Estimates for ideal, clean interfaces

Task: estimate the ML-estimated r2SCAN+rVV10 result for AgMg(110) in contact with Mo-terminated Mo₃Si(110) (A15 type) (remark: this method has passed no lab check, and failed one on pairs that react).
Answer: separation work 2.7 J/m2

Task: estimate the ML-estimated r2SCAN+rVV10 result for TiN(001) in contact with Bi₂O₃(1̄01) (bismite type) (remark: this method failed a lab check: a work of adhesion's change between two substrates).
Answer: separation work 1.3 J/m2

Q: What does ML-estimated r2SCAN+rVV10 give for LuRh₂(100) (Fd3̄m)/YPd₃(100) (Pm3̄m)?
A: The ideal work of separation (W_sep) is 3.8 J/m2.

Q: What does ML-estimated r2SCAN+rVV10 give for P6/mmm NbAu2(11-20) on I41/amd TiO2(112) (remark: this method failed a lab check: work of separation)?
A: The ideal work of separation (W_sep) is 1.4 J/m2.

Q: What does ML-estimated r2SCAN+rVV10 give for Cmcm ScGe(010) on P-62m Pt2Ge(10-10)?
A: The ideal work of separation (W_sep) is 2.9 J/m2.

Task: estimate the ML-estimated r2SCAN+rVV10 result for TiRe(110) (Pm3̄m)/Ru(0001) (P6₃/mmc).
Answer: ideal work of separation (W_sep) 5.8 J/m2

Q: What does ML-estimated r2SCAN+rVV10 give for CoB(210) (Pnma)/BaTiO₃(010) (Amm2) (remark: this method failed a lab check: work of separation)?
A: The ideal work of separation (W_sep) is 1.1 J/m2.

Q: What does ML-estimated r2SCAN+rVV10 give for As₂S₃(010) (P2₁/c)/SrMg₂Sb₂(0001) (P3̄m1)?
A: The ideal work of separation (W_sep) is 0.5 J/m2.

Task: estimate the ML-estimated r2SCAN+rVV10 result for CoAl(110) on NiSi(011) (MnP structure) (remark: this method has passed no lab check, and failed one on pairs that react).
Answer: separation work 3.6 J/m2

Task: estimate the ML-estimated r2SCAN+rVV10 result for Pm-3m LaPd3(110) on P21/c Co2Al9(001).
Answer: ideal work of separation (W_sep) 3.6 J/m2

Q: What does ML-estimated r2SCAN+rVV10 give for TaN(100) (Fm3̄m)/RbLaS₂(0001) (R3̄m) (remark: this method failed a lab check: work of separation)?
A: The ideal work of separation (W_sep) is 0.3 J/m2.

Q: What does ML-estimated r2SCAN+rVV10 give for P42/mnm Ti2N(110) on Fm-3m Pt(110)?
A: The ideal work of separation (W_sep) is 6.8 J/m2.